At the ML-r2SCAN level, HoRh2 (I-4) shows an average imaginary part of the interband relative permittivity (800–2500 nm) of 61.4.
According to ML-r2SCAN, Ir4Sn6Zn5Hf7 (P-62m, no. 189) has an average imaginary part of the interband relative permittivity (800–2500 nm) of 30.0.